# Predictions of a model fitted to DFT for materials that may not exist

crystal  symmetry  functional  predicted electronic band gap [eV]
Cs2MgPo2  Ibam  ML-HSE06 hybrid DFT  2.3